Values estimated by a neural network for possibly hypothetical materials:

When the fluorite-type ThO₂ (111)–Cu₃Au (111) interface is calculated with ML-r2SCAN+rVV10 with HSE06 band edges, the φBn is 2.74 eV.
We ran ML-r2SCAN+rVV10 with HSE06 band edges on the rock salt-type KBr (110)–Al (001) interface and found that its φBn is 2.43 eV.